# Values estimated by a neural network for materials that may not exist (not simulated directly)

[ML-DFT (PBEsol)] BNi₂Pd₆ in #47: predicted electronic band gap = 0.00 eV